Compound	Symmetry	Theory	Hole effective mass [mₑ]
CaB<sub>2</sub>TeO<sub>6</sub>	#145	ML-r2SCAN	4
CsPV<sub>2</sub>O<sub>8</sub>	#62	ML-r2SCAN	10
PtBr<sub>2</sub>Cl<sub>2</sub>	#65	ML-r²SCAN+rVV10	1.4
Tl3NpPu2S6	C2/m	ML-r²SCAN+rVV10	4